compound & symmetry & system & functional & remark & result \\
\hline
amorphous Ni$_{19}$Ge$_{58}$Te$_{23}$ (at.%) & - & - & ML-r2SCAN+rVV10 & a learned potential made the glass & formation energy 0.04 eV atom⁻¹ \\
ThNBr & P4/nmm, #129 & point defect C$_\text{N}$ & ML-DFT-HSE06 & further charges may be stable & (+/0) thermodynamic transition level above the valence band edge 1.10 eV \\